Machine-learning estimates, not calculations

- D03 Fe<sub>3</sub>Al(110)/antifluorite Mg<sub>2</sub>Si(111): ML-estimated r2SCAN+rVV10 (remark: this method failed a lab check: work of separation) work of separation 1.71 J/m²
- rock-salt ThP(100)/cubic MgAg(100): ML-estimated r2SCAN+rVV10 work of separation 1.45 J/m²
- tetragonal BaNb<sub>4</sub>O<sub>6</sub>(001)/2H-AgAlO<sub>2</sub>(10-10): ML-estimated r2SCAN+rVV10 (remark: this method failed a lab check: work of separation) work of separation 1 J/m²
- P63/mmc Tc(10-10) on Fm-3m Ag(100): ML-estimated r2SCAN+rVV10 work of separation 2.88 J/m²
- hexagonal WC(10-10)/cubic LaNi<sub>2</sub>(110): ML-estimated r2SCAN+rVV10 work of separation 4.03 J/m²
- trigonal La<sub>2</sub>O<sub>2</sub>S(0001)/orthorhombic Ca<sub>2</sub>SiO<sub>4</sub>(100): ML-estimated r2SCAN+rVV10 work of separation 0.81 J/m²
- hexagonal Nb<sub>3</sub>S<sub>4</sub>(11-20)/β-NaN<sub>3</sub>(01-12): ML-estimated r2SCAN+rVV10 (remark: this method failed a lab check: work of separation) work of separation 0.55 J/m²
- hexagonal Dy(10-10)/tetragonal Mn<sub>3</sub>Ga(001): ML-estimated r2SCAN+rVV10 work of separation 2.63 J/m²
- cubic Mo<sub>3</sub>Ga(100)/tetragonal HfH<sub>2</sub>(112): ML-estimated r2SCAN+rVV10 work of separation 4.22 J/m²
- orthorhombic NiSi(001)/γ′-Cu<sub>3</sub>Al(001): ML-estimated r2SCAN+rVV10 work of separation 2.88 J/m²
- Fm-3m Ag(100) on R-3m SrSn2As2(0001): ML-estimated r2SCAN+rVV10 work of separation 1.05 J/m²
- cubic GaAs(111)B/tetragonal ThOS(001): ML-estimated r2SCAN+rVV10 work of separation 0.52 J/m²
- Li(110) on AlF3(11−20) (rhombohedral trifluoride structure): ML-estimated r2SCAN+rVV10 (remark: this method failed a lab check: a work of adhesion's change between two substrates) work of separation 0.98 J/m²
- hexagonal Ta<sub>2</sub>AlC(0001)/tetragonal TiAlN<sub>2</sub>(001) [rock salt (100)]: ML-estimated r2SCAN+rVV10 work of separation 3.29 J/m²
- P63/mcm Ta5N6(0001) on Fm-3m YB12(111): ML-estimated r2SCAN+rVV10 work of separation 4 J/m²
- hexagonal TiB<sub>2</sub>(0001)/tetragonal CoSn<sub>2</sub>(110): ML-estimated r2SCAN+rVV10 work of separation 3.61 J/m²
- monoclinic Sr<sub>2</sub>Ru<sub>3</sub>O<sub>10</sub>(10-1)/orthorhombic SrNbO<sub>3</sub>(010): ML-estimated r2SCAN+rVV10 work of separation 3.71 J/m²
- P-6m2 WC(10-10) on I4/mcm Ni2B(110): ML-estimated r2SCAN+rVV10 work of separation 5.13 J/m²
- D022 NbGa<sub>3</sub>(112)/rhombohedral MgPdF<sub>6</sub>(01-12): ML-estimated r2SCAN+rVV10 (remark: this method failed a lab check: work of separation) work of separation 2.97 J/m²
- cubic YSb(100)/cubic Rb<sub>2</sub>Te(111): ML-estimated r2SCAN+rVV10 (remark: this method failed a lab check: work of separation) work of separation 0.21 J/m²
- fcc Rh(111)/CsCl-type SmRh(110): ML-estimated r2SCAN+rVV10 work of separation 3.85 J/m²
- cubic CoGa(110)/cubic ZnS(110): ML-estimated r2SCAN+rVV10 (remark: this method failed a lab check: work of separation) work of separation 0.84 J/m²
- hexagonal Zr<sub>3</sub>Al<sub>3</sub>C<sub>5</sub>(0001)/TiSi2-type RuAl<sub>2</sub>(111): ML-estimated r2SCAN+rVV10 (remark: this method failed a lab check: work of separation) work of separation 2.5 J/m²
- I4/mmm Ba2SnO4(001) on Fd-3m Ge(110): ML-estimated r2SCAN+rVV10 work of separation 0.63 J/m²